Estimates, from a fitted model

# ML-estimated bulk modulus B [GPa]; ML-estimated thermal conductivity [W/m·K]; ML-estimated Debye temperature θ_D [K]; ML-estimated enthalpy of formation [eV/atom]
BeGa2O4 is 210 13.2 670 -2.52
Te5Cu2 is 39 7.1 190 -0.07
magnesium nickel oxide (Mg0.3Ni0.7O) is 180 16.5 660 -1.81
Ca-Cu-Ag compound CaCu4.98Ag0.02 is 90 107 330 -0.11
cobalt zinc nitride (Co0.98Zn0.02N) is 200 31.1 430 0.05
GdO (gadolinium monoxide) is 150 16.0 370 -3.13
rhodium carbide (Rh2C3) [P63/mmc] is 250 30.5 510 0.22
Ba9LuRu6RhO24 is 120 1.55 330 -2.30